Learned estimates of DFT results for materials that may not exist (not first-principles results):

ML-r²SCAN+rVV10 run on hexagonal Ho(0001) deposited on cubic LaZn(111) (remark: this method failed a lab check) finished: work of separation = 2.34 J/m²
ML-r²SCAN+rVV10 run on rutile RuO₂(110) deposited on orthorhombic Si₂N₂O(010) (remark: this method failed a lab check) finished: work of separation = 1.94 J/m²
ML-r²SCAN+rVV10 run on P21/c LaVO4(010) on Pm-3m Ca3SnO(100) (remark: this method failed a lab check) finished: work of separation = 1.01 J/m²
ML-r²SCAN+rVV10 run on L10 MnPt(101) deposited on trigonal SiO₂(10-11), fit 2 (remark: this method failed a lab check) finished: work of separation = 2.33 J/m²
ML-r²SCAN+rVV10 run on P-3m1 CaO2H2(0001) on P63mc CdS(10-10) (remark: this method failed a lab check) finished: work of separation = 0.37 J/m²
ML-r²SCAN+rVV10 run on fcc Au(111) deposited on tetragonal MgF₂(110) (remark: this method failed a lab check) finished: work of separation = 0.43 J/m²
ML-r²SCAN+rVV10 run on Fm-3m Cu(111) on Pm-3m KHgF3(110) (remark: this method failed a lab check) finished: work of separation = 1.40 J/m²
ML-r²SCAN+rVV10 run on P42/nmc Nb4O5(100) on R-3m RbSmS2(10-11) (remark: this method failed a lab check) finished: work of separation = 1.23 J/m²
ML-r²SCAN+rVV10 run on orthorhombic Pt₂Ge₃(100) deposited on rhombohedral CsGeI₃(11-20) (remark: this method failed a lab check) finished: work of separation = 0.59 J/m²
ML-r²SCAN+rVV10 run on Pna21 MgGeN2(100) on Pm-3m BaSnO3(100) (remark: this method failed a lab check) finished: work of separation = 2.75 J/m²
ML-r²SCAN+rVV10 run on hexagonal V₂AlC(0001) deposited on MoSi2-type OsAl₂(001), fit 2 (remark: this method failed a lab check) finished: work of separation = 3.97 J/m²
ML-r²SCAN+rVV10 run on cubic ScAl₃(110) deposited on tetragonal CuGaSe₂(110) (remark: this method failed a lab check) finished: work of separation = 1.64 J/m²
ML-r²SCAN+rVV10 run on cubic Ir₃Ge₇(110) deposited on 2H-AgAlO₂(11-20) (remark: this method failed a lab check) finished: work of separation = 1.58 J/m²
ML-r²SCAN+rVV10 run on trigonal Nd₂O₂S(0001) deposited on hexagonal Hf(10-10) (remark: this method failed a lab check) finished: work of separation = 2.25 J/m²
ML-r²SCAN+rVV10 run on Fm-3m CoSi2(110) on I-42d CuAlS2(110) (remark: this method failed a lab check) finished: work of separation = 1.44 J/m²
ML-r²SCAN+rVV10 run on I4/mmm MoSi2(001) on Fm-3m TaN(100), fit 2 (remark: this method failed a lab check) finished: work of separation = 2.79 J/m²
ML-r²SCAN+rVV10 run on cubic Rb₂PtCl₆(110) deposited on rhombohedral Ba₃As₂O₈(01-12), fit 2 (remark: this method failed a lab check) finished: work of separation = 0.36 J/m²
ML-r²SCAN+rVV10 run on P-62m Pd2Si(10-10) on P42/mnm MnF2(100) (remark: this method failed a lab check) finished: work of separation = 0.76 J/m²
ML-r²SCAN+rVV10 run on rhombohedral Pt₂Te₃(0001) deposited on cubic NdSe(100) (remark: this method failed a lab check) finished: work of separation = 1.06 J/m²
ML-r²SCAN+rVV10 run on orthorhombic Si₂N₂O(110) deposited on trirutile ZnSb₂O₆(101) (remark: this method failed a lab check) finished: work of separation = 2.09 J/m²
ML-r²SCAN+rVV10 run on cubic BaS(100) deposited on tetragonal AgAlSe₂(101) (remark: this method failed a lab check) finished: work of separation = 0.58 J/m²
ML-r²SCAN+rVV10 run on zircon-type NbBO₄(100) deposited on α-Bi₂Ti₄O₁₁(100) (remark: this method failed a lab check) finished: work of separation = 0.70 J/m²
ML-r²SCAN+rVV10 run on rhombohedral NiS(02-21) deposited on pyrite-type PdAs₂(110) (remark: this method failed a lab check) finished: work of separation = 1.38 J/m²
ML-r²SCAN+rVV10 run on tetragonal PdSe(100) deposited on hexagonal ZrNi₃(10-10) (remark: this method failed a lab check) finished: work of separation = 3.04 J/m²